Learned estimates of DFT results for real and hypothetical materials (not first-principles results)

When the orthorhombic Ag2SO4(111)/orthorhombic Ag3PS4(010) interface is calculated with ML-r²SCAN+rVV10 (remark: this method failed a lab check), the work of separation is 0.70 J/m².
When the α-Ti2Se(010)/rock-salt MgO(100) interface is calculated with ML-r²SCAN+rVV10 (remark: this method failed a lab check), the work of separation is 0.89 J/m².
When the cubic ScPd3(111)/tetragonal MgF2(100) interface is calculated with ML-r²SCAN+rVV10 (remark: this method failed a lab check), the work of separation is 0.76 J/m².
When the cubic SrCl2(111)/cubic TaN(100) interface is calculated with ML-r²SCAN+rVV10 (remark: this method failed a lab check), the work of separation is 0.57 J/m².
We ran ML-r²SCAN+rVV10 on the hexagonal TaSi2(0001)/zinc-blende AlSb(110) interface (remark: this method failed a lab check) and found that its work of separation is 1.61 J/m².
We ran ML-r²SCAN+rVV10 on the rhombohedral RbTmS2(10-14)/tetragonal Bi2O2Te(103) interface (remark: this method failed a lab check) and found that its work of separation is 0.77 J/m².
We ran ML-r²SCAN+rVV10 on the hexagonal NbSe2(0001)/hexagonal CdS(11-20) interface (remark: this method failed a lab check) and found that its work of separation is 0.29 J/m².
We ran ML-r²SCAN+rVV10 on the orthorhombic YAlO3(110)/cubic Y3Al5O12(110) interface (remark: this method failed a lab check) and found that its work of separation is 3.12 J/m².
We ran ML-r²SCAN+rVV10 on the cubic SrF2(110)/monoclinic Y2SiO5(20-1) interface (remark: this method failed a lab check) and found that its work of separation is 1.01 J/m².
We ran ML-r²SCAN+rVV10 on the delafossite PtCoO2(0001)/monoclinic As2S3(010) interface (remark: this method failed a lab check) and found that its work of separation is 3.00 J/m².
When Fm-3m Pt(111) on P3221 SiO2(10-11), fit 2 is calculated with ML-r²SCAN+rVV10 (remark: this method failed a lab check), the work of separation is 2.03 J/m².
We ran ML-r²SCAN+rVV10 on the tetragonal NbAs(103)/orthorhombic Ag3Sn(001) interface (remark: this method failed a lab check) and found that its work of separation is 1.43 J/m².
When Pm-3m BaZrO3(100) on F-43m DyNiSb(110), fit 2 is calculated with ML-r²SCAN+rVV10 (remark: this method failed a lab check), the work of separation is 1.40 J/m².
When the orthorhombic IrGe(001)/bcc W(100) interface is calculated with ML-r²SCAN+rVV10 (remark: this method failed a lab check), the work of separation is 4.60 J/m².
We ran ML-r²SCAN+rVV10 on the cubic BaTe(100)/orthorhombic Pd7Se4(100) interface (remark: this method failed a lab check) and found that its work of separation is 1.27 J/m².
When the hexagonal SrPd5(0001)/monoclinic Ga2O3(100) interface is calculated with ML-r²SCAN+rVV10 (remark: this method failed a lab check), the work of separation is 1.12 J/m².
We ran ML-r²SCAN+rVV10 on the monoclinic BiO2(111)/rhombohedral RbNdO2(10-14) interface (remark: this method failed a lab check) and found that its work of separation is 1.03 J/m².
We ran ML-r²SCAN+rVV10 on the hexagonal Ru7B3(10-10)/cubic TiRu(100) interface (remark: this method failed a lab check) and found that its work of separation is 5.72 J/m².
We ran ML-r²SCAN+rVV10 on the trigonal MgBr2(0001)/hexagonal CdS(10-10) interface (remark: this method failed a lab check) and found that its work of separation is 0.20 J/m².
We ran ML-r²SCAN+rVV10 on the monoclinic Pt6Si5(001)/trigonal SnS2(0001) interface (remark: this method failed a lab check) and found that its work of separation is 1.12 J/m².
We ran ML-r²SCAN+rVV10 on Fm-3m NiSi2(111) on F-43m GaAs(110), fit 2 (remark: this method failed a lab check) and found that its work of separation is 1.12 J/m².
When the cubic Fe(100)/orthorhombic YGe3(010) interface is calculated with ML-r²SCAN+rVV10 (remark: this method failed a lab check), the work of separation is 3.65 J/m².
We ran ML-r²SCAN+rVV10 on the cubic CaO(100)/tetragonal BaWO4(101) interface (remark: this method failed a lab check) and found that its work of separation is 0.52 J/m².
We ran ML-r²SCAN+rVV10 on Pm-3m ScF3(110) on P63/mmc LiO(10-10) (remark: this method failed a lab check) and found that its work of separation is 0.69 J/m².